amorphous Ti0.6Sc0.4O1.8 in contact with 4H-SiC
functional: ML-r²SCAN with hybrid band edges
remark: a learned potential made the glass; this method failed a lab check
conduction band offset ΔE_c (positive if lower in 4H-SiC): -0.27 eV